ML estimates (not calculations).

ML-r²SCAN run on amorphous SiO2/HfO2 stack with an oxide layer whose cations are 75% yttrium and 25% magnesium (remark: a learned potential made the glass; this method failed a lab check; the HfO2 is largely crystalline) finished: threshold voltage shift = -0.390 V
ML-r2SCAN+rVV10 run on amorphous Ta0.6Si0.37Al0.03O2.285 (remark: a learned potential made the glass) finished: Young's modulus E = 77 GPa